Estimates, from a fitted model

For each compound: ML-estimated atomic volume [Å³]; ML-estimated H_V [HV]; ML-estimated Young's modulus [GPa]
Y2Ag2OsS6 20.3 271 74
CaTa4 20.7 433 120
SrAlSn 28.8 258 64
NaAg3Ir2O6 13.10 465 82
monoclinic H14Zr5I2Si2Cl4 (P2_1) 16.32 284 36.6
Zr12Ga3C8 15.42 736 265
Ba0.06Ca0.94F2 13.96 180 100
Ni0.7Cu0.3As2O6 11.05 749 142